Formula, Symmetry, Method, Result
BeTi(PO4)2, P-3, ML-DFT (r2SCAN), energy spacing of the two uppermost valence bands 0.00 eV
NaBiSe2, R-3m, ML-r²SCAN shifted to the HSE06 gap+SOC, α at 589 nm (direct transitions only) 20 per μm
CdGa2S4, I-4, ML-r²SCAN+rVV10 and r²SCAN, longitudinal e_max 0.3 C/m²
AcAlMoO6, P312, ML-r²SCAN shifted to the HSE06 gap, "ideal solar cell efficiency η (thickness L = 0.5 μm, direct absorption) 0 %"